# Properties predicted by machine learning (not simulated directly)

HoZrSb in I4/mmm, neutral Sb vacancy, Sb-rich by ML-r2SCAN+rVV10 → defect formation energy 4.8 eV
Sr2SiO4 in Pna21, neutral O vacancy, O-rich by ML-r2SCAN meta-GGA → defect formation energy 6.1 eV
LiAlSi (lithium aluminum silicide) in No. 65, neutral V_Al center, Al-rich regime by ML-r2SCAN meta-GGA → defect formation energy 1.4 eV
Mn2NiSi in Imm2, neutral Mn vacancy, Mn-rich by ML-r2SCAN meta-GGA → defect formation energy 0.8 eV